These calculated values have been blurred a little, so none is exact

## 3C-SiC, silicon-vacancy-assisted migration of silicon-site tin, charge state +1, unpaired electrons: 1
approximate DFT (r2SCAN) results
3D migration barrier: 7.23 eV

## ZrHfO<sub>4</sub> in Pc, monoclinic, aluminum–tantalum defect pair (Al<sub>Zr</sub>–Ta<sub>Hf</sub>), an ordered alloy
approximate hybrid DFT (HSE06) results
binding energy of the complex for neutral defects (isolated defects minus complex): 3.57 eV